# Neural-network predictions for materials that may not exist (not calculations)

Crystal; Theory; Remark; Schottky barrier to the conduction band [eV]
film of cubic AuZn(100) on tetragonal AgAlS₂(101); ML-r2SCAN+rVV10 with HSE06 band edges; this method failed a lab check; 1.5
film of cubic LaS(100) on tetragonal BaSrTi₂O₆(110) [perovskite (100)]; ML-r2SCAN+rVV10 with HSE06 band edges; this method failed a lab check; 0.0
film of orthorhombic PtSi(011) on trigonal SrMg₂As₂(0001), lattice match 2; ML-r2SCAN+rVV10 with HSE06 band edges; this method failed a lab check; 0.9
film of cubic YPt₃(111) on trigonal BaSb₂O₆(112̄0); ML-r2SCAN+rVV10 with HSE06 band edges; this method failed a lab check; 1.1
film of orthorhombic FeAl₆(100) on orthorhombic BaB₂Se₆(001); ML-r2SCAN+rVV10 with HSE06 band edges; this method failed a lab check; 1.1
film of TiSi₂(021) [Cmcm] on cubic AlSb(110); ML-r2SCAN+rVV10 with HSE06 band edges; this method failed a lab check; 0.8
film of hexagonal TaS₂(0001) on trigonal Si₃N₄(101̄0); ML-r2SCAN+rVV10 with HSE06 band edges; this method failed a lab check; 5.0
film of cubic CoSi₂(111) on cubic NaCl(110); ML-r2SCAN+rVV10 with HSE06 band edges; this method failed a lab check; 3.1
film of cubic TiW(111) [bcc (111)] on cubic ZrO₂(110); ML-r2SCAN+rVV10 with HSE06 band edges; this method failed a lab check; 0.9
film of rhombohedral PdCoO₂(0001) on tetragonal MnF₂(100); ML-r2SCAN+rVV10 with HSE06 band edges; this method failed a lab check; 2.6
film of orthorhombic Ru₅Si₃(010) on orthorhombic BaTiO₃(100); ML-r2SCAN+rVV10 with HSE06 band edges; this method failed a lab check; 0.4
film of tetragonal MoO₂(001) on rhombohedral YOF(0001); ML-r2SCAN+rVV10 with HSE06 band edges; this method failed a lab check; 2.9